# Properties predicted by machine learning for real and hypothetical materials

Ta2FeCoSnSb (space group #160), at 300 K
functional: ML-r²SCAN+rVV10
lattice thermal conductivity κl in the absence of isotopic disorder: 22.4 W/(m·K)

TlAlSe2 (space group #140), temperature: 300
functional: ML-r²SCAN+rVV10
isotopically pure average lattice thermal conductivity at 300 K (r2SCAN, BTE): 1.02 W/(m·K)

AgIn2AsSe2 (space group #150), at 300 K
functional: ML-r²SCAN+rVV10
lattice thermal conductivity κl in the absence of isotopic disorder: 1.02 W/(m·K)

Rb2Ag4S3 (space group #12), temperature: 300
functional: ML-r2SCAN
isotopically pure average lattice thermal conductivity at 300 K (r2SCAN, BTE): 0.51 W/(m·K)

Ba3U2O7 (space group #5)
functional: ML-r2SCAN
isotopically pure average lattice thermal conductivity at 300 K (r2SCAN, BTE): 2.07 W/(m·K)

VFe6SiB2O14 (space group R3m), at 300 K
functional: ML-r²SCAN+U
lattice thermal conductivity κl in the absence of isotopic disorder: 7.6 W/(m·K)

Mo10(O2)(PO4)6 (space group P-3), at 300 K
functional: ML-r2SCAN
lattice thermal conductivity κl in the absence of isotopic disorder: 6.6 W/(m·K)

K2Gd2HfO7 (space group #167), at 300 K
functional: ML-r2SCAN
lattice thermal conductivity κl in the absence of isotopic disorder: 3.3 W/(m·K)